Machine-learning estimates, not calculations

zinc-blende AlAs (F-43m), Cl substituting for As next to an As vacancy; ML-estimated HSE06; binding energy (positive if they attract) (Fermi level at mid-gap) 0.81 eV
monoclinic HfO2, single Fe interstitial immediately neighbouring the N interstitial; estimated HSE06; binding energy for Fe_i(+1) + N_i(-1) → Fe_i–N_i(0) 0.89 eV
cuprite Cu2O, interstitial Be next to interstitial F; ML-estimated HSE06; binding energy of the neutral pair 2.29 eV
wurtzite GaN, nearest-neighbor pair of a missing N atom and a Te_N substitution; ML-predicted HSE06; binding energy for Te_N(+1) + v_N(-1) → Te_N–v_N(0) 1.75 eV
rock-salt MgO, substitutional Zn on the Mg site with the Te_O substitutional defect as its nearest neighbour; surrogate HSE06; association energy for Te_O(+2) + Zn_Mg(+1) → Te_O–Zn_Mg(+3) 0.66 eV
fluorite CaF2, Ga substituting for Ca and a vacancy on the Ca sublattice on neighbouring sites; ML-estimated HSE06; pair binding energy at total charge -1 1.03 eV
m-ZrO2, complex of a single Mn interstitial and one Si atom in place of a host O atom at nearest-neighbour separation; ML-estimated HSE06; binding energy of the complex formed via Si_O(-2) + Mn_i(-1) → Si_O–Mn_i(-3) 0.31 eV
Hf0.5Zr0.5O2 in hafnia's polar orthorhombic form, with Hf and Zr in alternate (001) planes, first-neighbour pair formed by Zn substituting for Hf and a single W atom replacing Hf; ML-estimated HSE06 (remark: shallow levels aren't counted); thermodynamic charge transition level (-1/-2) from the valence band 3.87 eV
wurtzite BeO, Li at a site normally held by Be directly beside the Zr-on-Be substitution; estimated HSE06; binding energy, neutral complex from neutral partners 6.38 eV
crystalline InGaZnO4, with Ga and Zn ordered in rows, diffusing Ti interstitials with charge +2; estimated r2SCAN; migration barrier 1.11 eV
alpha-quartz GeO2, complex of the Ge monovacancy and Nb at a site normally held by Ge at nearest-neighbour separation; surrogate HSE06 (remark: shallow levels aren't counted); transition level for -1/-3 relative to the VBM 4.22 eV
wurtzite AlN, Mn_Al substitutional defect and Ni occupying one Al site side by side; surrogate HSE06 (remark: shallow levels aren't counted); distance of the 0/-1 level below the conduction band 3.83 eV
α-quartz SiO2, Hf on Si's site next to P on O's site; ML-predicted HSE06 (remark: shallow levels aren't counted); ε(+5/+4) − E_V 0.36 eV
4H-SiC (P63mc), Y on C's site next to interstitial F; ML-HSE06 (remark: shallow levels aren't counted); transition level above valence band (+3/+2) 0.15 eV
germanium, Te on Ge's site next to interstitial O; ML-estimated HSE06; binding energy (positive if they attract) (Te_Ge(+2) + O_i(0) → Te_Ge–O_i(+2)) 0.11 eV
hexagonal La2O3, first-neighbour pair formed by substitutional C on the O site and a single C interstitial; estimated HSE06 (remark: shallow levels aren't counted); transition level for +8/+6 relative to the VBM 1.69 eV
zinc-blende SiGe (F-43m), nearest-neighbor pair of an extra, interstitial O atom and Mg replacing a Ge atom, an ordered alloy; ML-predicted HSE06; binding energy with pair and constituents neutral 1.39 eV
bulk 2H-MoS2, Al in place of one Mo atom paired with a Be_i interstitial; ML-predicted HSE06; charge-conserving binding energy for Al_Mo(-2) + Be_i(+1) → Al_Mo–Be_i(-1) 2.64 eV
zinc-blende GaAs, F-on-As substitution as a nearest neighbour of Y at a site normally held by Ga; ML-HSE06 (remark: shallow levels aren't counted); ε(0/-2) above the valence band maximum 1.24 eV
zinc-blende ZnSe (F-43m), In replacing a Zn atom next to S at a Se site; estimated HSE06; binding energy (positive if they attract) (Fermi level at the conduction band's bottom) 0.11 eV
orthorhombic Si2N2O, P_N-S_N pair; estimated HSE06 (remark: shallow levels aren't counted); transition level above valence band (+1/-1) 4.77 eV
rutile SnO2 (P42/mnm), substitutional Si on the Sn site adjacent to one Cd atom in place of a host Sn atom; surrogate HSE06; binding energy (positive if they attract) (Cd_Sn(+1) + Si_Sn(+1) → Cd_Sn–Si_Sn(+2)) 0.53 eV
tetragonal SrTiO3 (I4/mcm), nearest-neighbor pair of S at an O site and a B_Ti substitution; ML-estimated HSE06; binding energy (positive if they attract) (between neutral defects) 1.43 eV
cubic BAs, substitutional Mg on the B site with substitutional Be on the B site as its nearest neighbour; ML-estimated HSE06; binding energy (Fermi level at mid-gap) -0.49 eV
rutile (TiO2), first-neighbour pair formed by an extra K atom between lattice sites and substitutional Te on the O site; surrogate HSE06; complex binding energy, Te_O(+6) + K_i(+1) → Te_O–K_i(+7) -0.19 eV
YOF (R-3m), N_i(-1), rhombohedral; ML-estimated r2SCAN; migration barrier 1.53 eV
bixbyite In2O3, nearest-neighbor pair of a Mn_i interstitial and substitutional strontium on the indium sublattice; surrogate HSE06 (remark: shallow levels aren't counted); E(+3/+2) − E_VBM 1.03 eV
diamond cubic Si, Sb on Si's site next to Zn on Si's site; estimated HSE06; binding energy at E_F = the conduction band's bottom 1.2 eV
Al2O3 (R-3c), W migration by the interstitial mechanism, corundum, charge +6; ML-estimated r2SCAN; migration barrier 5.02 eV
Y3Al5O12 (Ia-3d), Sn(i)^0, garnet; ML-estimated HSE06; long-range migration barrier 0.63 eV
ZnS (F-43m), interstitial Al diffusion, zinc-blende, charge +3; ML-HSE06; rate-limiting migration barrier 1.55 eV
diamond, nearest-neighbor pair of substitutional Sb on the C sublattice and Mg replacing a C atom; ML-estimated HSE06; binding energy with the Fermi level at mid-gap 3.78 eV